crystal & space group & method & remark & top optical phonon [cm⁻¹] \\
\hline
monoclinic LHO & Cc, No. 9 & ML-r2SCANh & without LO-TO splitting & 770 \\
triclinic CaMn₂(P₂O₇)₂ & P1, No. 1 & ML-r2SCAN+U & without LO-TO splitting & 1250 \\
monoclinic manganese tin oxide MnSnO₄ & Pc, No. 7 & ML-r2SCAN+U & without LO-TO splitting & 770 \\
Ba3In2O6 & I4/mmm & ML-r2SCANh & without LO-TO splitting & 592 \\
tetragonal CsAu₂PO₄ & I-42d, No. 122 & ML-DFT-r2SCAN & without LO-TO splitting & 1098 \\
LiPaCSe & R-3m & ML-DFT-r2SCAN & without LO-TO splitting & 593 \\
rhombohedral lead zinc nickel oxide Pb₂ZnNiO₆ & R3, No. 146 & ML-r2SCAN+U & without LO-TO splitting & 571 \\
rhombohedral lithium tin sulfide Li₂Sn₂S₃ & R-3m, No. 166 & ML-HSE06+D3 & without LO-TO splitting & 374 \\
cubic strontium tin sulfide SrSnS₃ & Pm-3m, No. 221 & ML-DFT-r2SCAN & without LO-TO splitting & 316 \\
tetragonal tetrachloroplumbane & I4₁/a, No. 88 & ML-r2SCAN+rVV10 & without LO-TO splitting & 315 \\
rhombohedral Sr₃SF₃ & R-3, No. 148 & ML-DFT-r2SCAN & without LO-TO splitting & 295 \\
monoclinic Mn₆Zn₅Fe₄Se₁₂S₁₈ & Cm, No. 8 & ML-r2SCAN+U & without LO-TO splitting & 381 \\